Compound & Space group & System & Theory & Remark & Result \\
\hline
Al1 Be2 F8 K1 & P21/c, #14 & - & ML-DFT (r2SCAN) & - & electronic permittivity 1.9 \\
Be1 Cd4 Se5 & I-4, #82 & point defect In_Cd & ML-DD-RSH-CAM & further charges may be stable & transition level above valence band (+1/0) 2.4 eV \\
Ba2Ag2CuMgF14 & C2/c & - & ML-DFT (r2SCAN) & - & hole mass 25 m_e \\
Ce1 F32 Ge7 & Immm, #71 & - & ML-optB86b-vdW & - & formation energy -2.6 eV per atom \\
LiAlScPN4 & I-4 & - & ML-DFT (r2SCAN) & - & bulk modulus 162 GPa \\
Cl6 Cs1 Na1 Pb1 & P312, #149 & - & ML-r²SCAN+rVV10 & - & mean electron effective mass 1.8 electron masses \\
Ca & Im-3m & dilute Co solute & ML-DFT (r2SCAN) & - & heat of solution from its element 1.1 eV \\
Ir3Cu2P2 & P4/nmm & - & ML-r²SCAN+rVV10 & - & formation energy -0.3 eV per atom \\
Sb3 Sr2 & P21/c, #14 & (010) slab & ML-r²SCAN+rVV10 & - & surface energy 0.6 J/m² \\
Ac4 Ga1 N5 & Cmc21, #36 & (101) slab, from the bulk band edges & ML-DFT (r2SCAN) & - & ionization potential 2.7 eV \\
Cd3 Mg7 O15 Ru2 & Pmc21, #26 & - & ML-DFT (r2SCAN) & - & estimated band gap 1.1 eV \\
Ca3N2 & C2/m & C on N's site & an ML model of the study of a defect (r²SCAN+rVV10, against HSE06's band edges) & further charges may be stable & defect's formation energy in mid-gap, under the growth that favours it 2.3 eV \\